# Neural-network predictions for real and hypothetical materials (not simulated directly)

GaSb/In0.5Al0.5As0.5Sb0.5 interface, pseudomorphic on Ge(110); ML-HSE06 + SOC (remark: this method failed a lab check); conduction band step from GaSb to In0.5Al0.5As0.5Sb0.5: -0.07 eV
CoV2O6 in P-1; ML-r2SCAN+U, with HSE06's ε∞; static k value: 15.2
KNaO2 in P63/mmc; ML-r2SCANh; static k value: 6.21
I2GaSi in P2_1/m; ML-r2SCAN; rigidity modulus: 7.0 GPa
Cr2O5(SeO4) in P-1; ML-r2SCAN; r2SCAN high-frequency relative permittivity: 3.73
amorphous S oxynitride with 16% N; ML-r2SCAN with HSE06's shift (remark: a learned potential made the glass; this method failed a lab check); estimated Tauc optical gap: 4.89 eV
Lu4Fe8Co3B6Rh3 in P1, (1-10) surface; ML-r2SCAN; work function: 3.90 eV
Al6Ag2Bi in C2/m; ML-r2SCAN; E_form: 0.11 eV per atom